* PtTe–1L-BiOBr interface: ML-r2SCAN+rVV10 with HSE06 band edges (remark: this method failed a lab check) electron Schottky barrier 0.0 eV
* NbSe2–1L-α-In2Se3 (octahedral In down) interface: ML-r2SCAN+rVV10 with HSE06 band edges (remark: this method failed a lab check) electron Schottky barrier 0.3 eV
* WSi2(110)–1L-MoSSe (S side down) interface: ML-r2SCAN+rVV10 with HSE06 band edges (remark: this method failed a lab check) electron Schottky barrier 0.4 eV
* TaSe2–1L-WSe2 interface: ML-r2SCAN+rVV10 with HSE06 band edges (remark: this method failed a lab check) electron Schottky barrier 1.8 eV